Surrogate-model predictions

- wurtzite GaN (P63mc), vacancy of N next to interstitial Cl: ML-predicted hybrid DFT (HSE06) E_bind (positive if bound) for neutral defects 2.76 eV